Estimates, from a fitted model

Columns: ML-estimated shear wave velocity [km/s]; ML-estimated formation enthalpy [eV/at.]; ML-estimated nanoindentation hardness [HV]; ML-estimated coefficient of thermal conductivity [W/(m K)]; ML-estimated highest phonon frequency [cm⁻¹]
CrAgSeO: 2.05 -1.1 270 0.87 516
MnEu$_2$Sb$_2$: 1.94 -1.0 250 1.60 179
Ba$_{0.92}$Ni$_4$Sb$_{9.9}$Sn$_{2.1}$: 2.38 -0.31 500 11.5 220
HfVBi: 2.09 -0.30 350 4.24 230
ScSbRh: 2.59 -1.0 598 8.9 247
Sn$_2$CS: 2.11 -0.03 280 11.5 742
Ti0.9Nb0.1B1.97: 7.3 -1.1 2700 85 885
cubic Ba$_{0.42}$Sn$_{1.2}$Ni$_4$Sb$_{10.8}$ (Im$\bar{3}$, no. 204): 2.38 -0.23 507 12.8 217
GaPbBr5: 1.18 -1.0 74 0.454 231
FeWZr: 2.51 -0.15 1100 15.4 306
Sr$_{0.92}$Ni$_4$Bi$_{6.8}$Sn$_{5.2}$: 1.79 -0.20 310 12.3 188
Ca$_3$SiHN$_3$: 4.11 -1.1 675 4.37 1969
NdGa$_{1.91}$Al$_{0.09}$: 2.87 -0.72 370 12.9 282
TlC$_2$Cl$_{0.8}$Br$_{1.2}$O: 1.23 -0.52 120 0.86 1772
CuZr$_2$Ge$_4$: 3.17 -0.60 534 14.3 271
ReTbBa$_2$O$_6$: 3.02 -2.9 900 2.86 746